Surrogate-model predictions

| Formula | Method | Work of interfacial separation [J/m2] |
|---|---|---|
| ZnAl2Se4(100)/SrZnF4(001) junction | estimated r2SCAN+rVV10 | 0.32 |